1. ErYAl2O6 (Pmc21): ML-DFT-HSE06 optical permittivity ε<sub>opt</sub> 3.7
2. Sr2Ti2O5 (P4/mmm), (101) surface: ML-DFT-r2SCAN γ<sub>surf</sub> 1.1 J m-2